# ML estimates for real and hypothetical materials (not simulated directly)

With ML-r²SCAN and r²SCAN+rVV10, we obtain for Bi2Mo5O18 (C2) an ε_s of 23.5.

Calculations on Br7 S1 Tc3 (P3m1, no. 156) with ML-r²SCAN and r²SCAN+rVV10 yield an ε_s of 7.7.

With ML-r²SCAN and HSE06, we obtain for Bi1 Fe4 Gd2 O12 Rh1 (P-1, no. 2) an ε_s of 29.1.

Calculations on Al3 F21 Ru1 Zn4 (P2/c, no. 13) with ML-r²SCAN and HSE06 yield an ε_s of 6.37.